| compound | symmetry | system | theory | remark | result |
|---|---|---|---|---|---|
| Ti12W88 glass | - | - | ML-DFT-r2SCAN | a learned potential made the glass | density 16.49 g/cm3 |
| Ho7DyH21Br3 | Pm, #6 | (1 0 -2) surface plane | ML-DFT-r2SCAN | - | surface formation energy 0.63 J m-2 |
| InLiSeS | Pmc21, #26 | S vacancy | ML-r²SCAN with HSE06 band edges | further charges may be stable | transition level ε(1+/0) measured from the VBM 0.95 eV |
| Al5Y5P2C6 | R32, #155 | - | ML-DFT-r2SCAN | - | estimated band gap 0.16 eV |
| Co2VSc | Fm-3m, #225 | (3 3 1) surface plane | ML-DFT-r2SCAN | - | vacuum work function 3.60 eV |
| AlMoTi2 | Fm-3m, #225 | - | ML-r²SCAN, quasi-harmonic to first order | - | αV/3 at 300 K (r2SCAN) 7.2 ×10⁻⁶ K⁻¹ |
| Cd3Mg2La6BaSe15 | Cm, #8 | - | ML-G0W0 with spin-orbit coupling | - | estimated band gap 2.45 eV |
| GaInAg2K4As4 | I222, #23 | - | ML-r²SCAN+rVV10 | - | bulk modulus 32.6 GPa |
| Cu13Zr2 | P-1, #2 | - | ML-DFT-r2SCAN | - | bare plasma frequency ωpl 3.61 eV |
| GaAs/Si0.46875Ge0.53125 on Si0.59375Ge0.40625(001) | - | - | ML-HSE06+SOC | this method failed a lab check | valence band lineup (GaAs measured from Si0.46875Ge0.53125) -0.05 eV |
| NaTaO3/KTa0.25Sb0.75O3 heterojunction, coherently strained to (001)-oriented SrTi0.75Ge0.25O3 | - | - | an ML model of a dielectric-dependent hybrid+SOC | this method failed a lab check | valence band lineup (NaTaO3 measured from KTa0.25Sb0.75O3) 0.23 eV |
| In0.5Ga0.5Sb/InAs heterojunction, coherently strained to (001)-oriented InP | - | - | ML-HSE06+SOC | this method failed a lab check | valence band lineup (In0.5Ga0.5Sb measured from InAs) 0.89 eV |
| Nb6Si2O11 | C2/m, #12 | - | ML-DFT-r2SCAN | - | bare plasma frequency ωpl 1.33 eV |
| AlBi2PO6 | C2, #5 | neutral O vacancy, in the oxygen-rich limit | ML-DFT-r2SCAN | - | formation enthalpy 4.13 eV |
| tetragonal Pb2ZrTiO6(100) [perovskite (110)]/cubic NaCl(100) interface, coincidence cell 2 | - | - | ML-r²SCAN+rVV10 with HSE06 band edges | - | valence band lineup (Pb2ZrTiO6 measured from NaCl) 1.61 eV |
| Si0.37Al0.32Hf0.31O1.84 glass | - | - | ML-DFT-r2SCAN | a learned potential made the glass | ε(0) 8.8 |
| Sr5Lu2In2Te4Se6 | P-1 | - | ML-DFT-r2SCAN | - | estimated band gap 1.26 eV |
| NaTa0.5Nb0.5O3/CaTiO3 heterojunction, coherently strained to (001)-oriented SrSn0.5Ti0.5O3 | - | - | an ML model of a dielectric-dependent hybrid+SOC | this method failed a lab check | conduction band lineup (CaTiO3 measured from NaTa0.5Nb0.5O3) 0.19 eV |
| Bi (bismuth) | R-3m, #166 | isolated Ti impurity | ML-r²SCAN+rVV10 | - | enthalpy of solution from the pure element 1.36 eV |
| CoSi2/Ga2AsP(110) Schottky contact | - | - | ML-DFT-r2SCAN | - | areal energy density of the interface 1.46 J m-2 |
| SnCu3W2 | P-3m1, #164 | - | ML-DFT-r2SCAN | - | bare plasma frequency ωpl 3.95 eV |
| AlAs/Al0.3125Ga0.6875P on GaAs(001) | - | - | ML-HSE06+SOC | this method failed a lab check | conduction band lineup (Al0.3125Ga0.6875P measured from AlAs) -0.14 eV |
| CuInY8Si2 | Pnma, #62 | - | ML-DFT-r2SCAN | - | bulk modulus 60 GPa |
| SnCu2Ca2 | Cmmm, #65 | - | ML-DFT-r2SCAN | - | unscreened plasma frequency ωp from the r²SCAN functional 5.06 eV |
| amorphous Ti60Ge31Al9 oxynitride with 31% N | - | - | ML-DFT-HSE06 | a learned potential made the glass | estimated Eg (with band tails) 3.03 eV |
| Pb2CrZr3S9 | R-3, #148 | - | ML-DFT-r2SCAN | - | ΔHf -1.37 eV/atom |
| V3Ni2AgCa2O12 | I41/acd, #142 | - | ML-r²SCAN+U | without LO-TO splitting | ω_max(Γ) 896 1/cm |
| Sr3Li2La17Bi3S25 | R-3 | at 300 K | ML-r²SCAN+rVV10 | - | lattice thermal conductivity without isotope scattering 1.72 W m⁻¹ K⁻¹ |
| amorphous Zr58La33Co9 oxide | - | - | ML-r²SCAN+rVV10 | a learned potential made the glass | E 110 GPa |
| Hf0.64Nb0.26Bi0.1O2.08 glass | - | - | ML-r²SCAN with HSE06's shift | a learned potential made the glass; this method failed a lab check | estimated band gap energy by the Tauc method 4.21 eV |
| Fe2Zr4N2O7 | C2/m, #12 | - | ML-r²SCANh | - | ε(0) 23.4 |
| Ta0.55Ga0.29Zr0.16O2.13 glass | - | - | ML-DFT-r2SCAN | a learned potential made the glass | ε(0) 16.3 |